* Fm-3m LiBr(100) on C2/c Y2GeO5(10-1): ML-r²SCAN+rVV10 with HSE06 band edges valence offset (film less substrate) 1.03 eV
* BeCuLi₃S₃ (Cm, #8): ML-HSE06 estimated band gap 3.46 eV
* Mo₃Nb₂Rh₂Ca₃O₂₀(010) surface (C2/c, #15): ML-r²SCAN surface energy 0.85 J/m2
* RaCr₂O₃(OH)₂·9H₂O (P1̄, #2): ML-r²SCAN+U+rVV10 shear modulus 11.5 GPa
* BP (boron phosphide) (F4̄3m, #216), Ca incorporated on the P sublattice: an ML model of the study of a defect (r²SCAN, against HSE06's band edges) (remark: further charges may be stable) defect's formation energy in mid-gap, under the growth that favours it 5.95 eV
* Na₂Te(111) covered by TiN(100): ML-r²SCAN+rVV10 with HSE06 band edges (remark: this method failed a lab check) electron barrier 0.61 eV
* C₈H₁₂NiN₂O₄S (Pmc2₁, #26): ML-r²SCAN+rVV10 mean electron effective mass 13.3 m_e
* In (indium) (I4/mmm, #139), dilute solid solution of nickel: ML-r²SCAN heat of solution from its element 0.95 eV
* Ho2TiB4O (R-3m), (0001) surface: ML-r²SCAN work function 3.95 eV
* Mo(110)/monolayer GeS contact: ML-r²SCAN+rVV10 unrelaxed work of separation 4.21 J/m²
* Bi₂CaSrO₇ (P4₂/mmc, #131): ML-G0W0 with spin-orbit coupling estimated band gap 1.59 eV
* Ta6Ti3Fe21Mo2 (I4/mmm): ML-r²SCAN (remark: without LO-TO splitting) highest zone-center phonon frequency 356 cm-1
* Tl₂O(0001)/SmSF(001): ML-r²SCAN+rVV10 with HSE06 band edges (remark: 4f levels left out) valence offset (film less substrate) 1.62 eV
* LiSb₃O₈(010) surface (Cmmm, #65): ML-r²SCAN+rVV10 ionization energy 8.22 eV
* Mg2Ta2Ag5In (P4mm), (110) surface: ML-GGA-PBEsol work function 4.34 eV
* LuVO4 (I41/a), Lu migration by the vacancy mechanism, charge: 3, path: the easiest: ML-HSE06 on a learned potential's paths migration barrier 2.86 eV